Values estimated by a neural network for materials that may not exist (not first-principles results).

β-In0.25Ga1.75O3/β-Al0.75Ga1.25O3 on β-Al0.5Ga1.5O3(010)
functional: an ML model of a dielectric-dependent hybrid + spin-orbit coupling
remark: this method failed a lab check
conduction band offset E_c(second layer) − E_c(first layer): 1.07 eV

β-In0.5Ga1.5O3/β-Al1.25In0.5Ga0.25O3 on β-Al0.75In0.25GaO3(010)
functional: an ML model of a dielectric-dependent hybrid + spin-orbit coupling
remark: this method failed a lab check
conduction band offset E_c(second layer) − E_c(first layer): 0.91 eV

LaScO3/PbTiO3 on KNbO3(001)
functional: an ML model of a dielectric-dependent hybrid + spin-orbit coupling
remark: this method failed a lab check
conduction band offset E_c(second layer) − E_c(first layer): -2.78 eV

SrSn0.25Ti0.75O3/Ba0.5Sr0.5Ti0.25Ge0.75O3 on SrTiO3(001)
functional: an ML model of a dielectric-dependent hybrid + spin-orbit coupling
remark: this method failed a lab check
conduction band offset E_c(second layer) − E_c(first layer): 0.13 eV